These notes report only estimates from a machine-learned model of what the named methods would give, not calculations or measurements. Some random noise has been added.

The relaxed work of adhesion for a film of Ag(111) on GeO2(101) (rutile structure) with 4.3e14 atoms/cm² of S at the interface (remark: this method failed a lab check: a work of adhesion's change between two substrates), according to ML-predicted r2SCAN+rVV10, is 0.8 J/m2.
When the Pd_i defect bound to the C4V complex in germanium is treated with ML-predicted HSE06, the trapping energy (energy released when the neutral cluster binds one more neutral interstitial) is about 1.86 eV.
ML-predicted HSE06 predicts the pair stabilization energy (energy saved by combining two neutral defects into a neutral complex) for the 1NN complex of a single W atom replacing Sn with N at a site normally held by O in rutile SnO2 to be 1.8 eV.
At the ML-predicted HSE06 level, the binding energy (separated minus paired, all defects neutral) for interstitial Ni and the Mn_Hf substitutional defect in adjacent positions in the polar orthorhombic HfO2 lattice is about 5.89 eV.
Entry for an interstitial N atom directly beside As on the F sublattice in fluorite CaF2: ML-predicted HSE06 defect-pair binding energy (all species neutral, positive for attraction) = 4.9 eV.
The ML-predicted r2SCAN number for the dopant segregation energy (best interface site relative to the semiconductor interior, negative if the interface is preferred) of a substitutional S atom located at the Si(111)/TiGe2 boundary (remark: an idealized interface) is -1.93 eV.
We consider the GaAs3V complex in Si (remark: all defects neutral), for which the ML-predicted HSE06 total vacancy-dopant binding energy is 7.0 eV.
The ML-predicted HSE06 value of the interstitial trapping energy for a single Zn interstitial added to a monovacancy with three Ga substituted in its first shell in Si (Fd-3m) (remark: all defects neutral) is about 3.3 eV.
Property: relaxed separation energy per unit area; system: the Ag(111)-on-W2C(101) (ζ-Fe2N structure) interface carrying an amount of B equivalent to 1 ML (remark: not checked against measurements); ML-predicted r2SCAN value: 1.4 J/m².
For the pair binding energy (neutral charge states, negative if unbound) of one Al atom in an interstitial position immediately neighbouring an interstitial Zn atom in orthorhombic Si2N2O, ML-predicted HSE06 yields 2.10 eV.
For one Ga atom in place of a host Si atom at the Si(001) face beneath a layer of V3Ge (remark: an idealized interface), ML-predicted r2SCAN gives the energy of segregation (dopant at the optimal interface site minus dopant in the semiconductor) as about -1.1 eV.
